Surrogate-model predictions

{"formula": "Im3̄m Na(100)/P6₃/mmc BN(0001) interface", "xc": "ML-estimated r2SCAN+rVV10", "remark": "this method failed a lab check: work of separation", "work of separation [J/m²]": 0.21}